A fitted model's guesses for materials that may not exist.

With ML-r²SCAN+rVV10, we obtain for monoclinic Ru6H16I4Ti2Pb (P21/c, monoclinic) a cell volume per atom of 13.0 Å³ per atom.
Calculations on AcBeH5 (R-3c) with ML-r²SCAN shifted to the HSE06 gap yield a long-wavelength index of refraction of 2.26.
Calculations on monoclinic Sc7Ti4Al3O23 (P21/c, monoclinic) with ML-r²SCAN+U yield an elastic stiffness constant C66 of 99.2 GPa.
Calculations on Ba2Ca6Ag (Fm-3m) with ML-DFT-r2SCAN yield an ε_1 at 633 nm of -7.5.
With ML-DFT-r2SCAN, we obtain for orthorhombic SrV2Al10 (Cmcm, orthorhombic) an elastic stiffness constant C13 of 45 GPa.
Calculations on an Ag (100) (Fm-3m)/CuAlSe2 (110) (I-42d) stack with ML-r²SCAN+rVV10 yield an interface dipole of -0.51 eV.
Calculations on rhombohedral PbGaO3 (R-3, rhombohedral) with ML-r²SCAN+rVV10 yield a predicted minimum direct band gap of 1.62 eV.
With ML-DFT-r2SCAN, we obtain for monoclinic Ir3Ag2 (C2/m, monoclinic) a highest magnetic moment on any atom of 0.361 μB.
With ML-DFT-r2SCAN, we obtain for tetragonal ScTi2Cu2O4S2 (I4mm, tetragonal) a reflectivity at 650 nm of 21.5 %.
Calculations on Sc3Mn2Sn8BiPd2 (Pmmm) with ML-DFT-r2SCAN yield a Debye temperature T_D of 244 K.
Calculations on I41md TaAs(001) on Fd-3m Ge(100) with ML-r²SCAN+rVV10 yield a shortest distance across the interface of 2.59 Å.
Calculations on hexagonal Pa3Fe3Ge2Si (P-62m, hexagonal) with ML-DFT-r2SCAN yield an E-modulus of 140 GPa.
With ML-DFT-r2SCAN, we obtain for cubic MgLa7 (Fm-3m, cubic) an optical absorption per unit volume of a small spherical particle in water between 400 and 700 nm of 14.1 μm²/μm³.
Calculations on hexagonal KGe3NbO9 (P-6c2, hexagonal) with ML-r²SCAN shifted to the HSE06 gap yield a η_max of an ideal 0.5 μm thick solar cell (direct transitions only) of 0.0 %.
Calculations on triclinic Cu6Te6I4Cl2O15 (P-1, triclinic) (T/K = 300) with ML-DFT-r2SCAN yield a c-axis lattice thermal conductivity of 1.08 W/m-K.
With ML-DFT-r2SCAN, we obtain for Ba8PdPt2N (Cmmm) an imaginary part of the dielectric constant due to interband transitions at 0.5 eV of 30.4.
With ML-DFT-HSE06, we obtain for orthorhombic CaAlO(BO3) (Ccc2, orthorhombic) a n of 1.579.
With ML-DFT-r2SCAN, we obtain for AgIn5Se4S4 (P21/c) (at 300 K) a 90% thermal conductivity accumulation frequency of 82 cm^-1.
With ML-DFT-r2SCAN, we obtain for monoclinic B7CoO12 (C2/c, monoclinic) a predicted volumetric deformation potential of the energy gap of -2.15 eV.
With ML-r²SCAN with HSE06 band edges, we obtain for Ni on Zn's site in Zn2SeS (P-4m2) (in the growth that favours it most) (remark: further charges may be stable) a defect formation energy ΔH_D,q (q = -1, E_F = E_V) of 2.41 eV.
Calculations on orthorhombic beryllium dinitride (Pnnm, orthorhombic) with ML-DD-r²SCANH with spin-orbit coupling yield a smallest vertical gap relative to the band gap E_g, both from DD-r2SCANH of 0.063 eV.
Calculations on cubic Eu2Ti2Te7 (Fd-3m, cubic) with ML-DFT-r2SCAN yield an E-modulus of 45.7 GPa.
With ML-DFT-r2SCAN, we obtain for tetragonal Mg9B2Al (P4/mmm, tetragonal) a Pugh ratio (K/G) of 1.58.
With ML-DFT-r2SCAN, we obtain for monoclinic Y2Sc2Se3S3 (C2/c, monoclinic) a birefringence of 0.150.
With ML-DFT-r2SCAN, we obtain for tetragonal TaMn2Al5 (I4/mmm, tetragonal) a hydrostatic bulk modulus of 119 GPa.
With ML-DFT-r2SCAN, we obtain for orthorhombic Cu5InZn2 (Cmmm, orthorhombic) an E-modulus of 99 GPa.
With ML-DFT-r2SCAN, we obtain for tetragonal Ba14Cr2Cu8Pd41 (I4/mmm, tetragonal) a ρ of 8.82 g cm⁻³.
With ML-DFT-r2SCAN, we obtain for orthorhombic Ca2Pd2Bi (Fdd2, orthorhombic) a percentage of solar radiation absorbed by an opaque slab of 48.5 %.
With ML-r²SCAN+rVV10, we obtain for VHgF6 (R-3) a highest magnetic moment on any atom of 0.73 μB.
With ML-DFT-r2SCAN, we obtain for tetragonal Mn2TiSn (P4/mmm, tetragonal) a dip position in the reflection spectrum of 451 nm.
With ML-DFT-r2SCAN, we obtain for Zn2RuB2 (P2/c) a hydrostatic bulk modulus of 169 GPa.
Calculations on SnVO4 (Cmmm) (at 300 K) with ML-r²SCAN+U yield a κ_lat of 20.3 W/m-K.